ML-r2SCAN + SOC predicts that YCs2Br5 in I4mm has a spin splitting ΔEVB of 1.3 meV.
ML-r2SCAN + SOC gives NbO5As in Cc a spin splitting ΔEVB of 0.0 meV.
ML-r2SCAN + SOC predicts that Mg3Na2Cl8 in R-3m has a spin splitting ΔEVB of 0.0 meV.
ML-r2SCAN + SOC predicts that Cd4Al2Sc4SeO12 in P1 has a spin splitting ΔEVB of 0.3 meV.
ML-r2SCAN + SOC gives InYCaF6 in P-31c a spin splitting ΔEVB of 0.0 meV.
ML-r2SCAN + SOC gives Zr4P6Pb3O26 in R-3m a spin splitting ΔEVB of 0.0 meV.
ML-r2SCAN + SOC gives SnCaSiO5 in Pmmn a spin splitting ΔEVB of 0.0 meV.
ML-r2SCAN + SOC gives NbSrLaBaO6 in F-43m a spin splitting ΔEVB of 0.0 meV.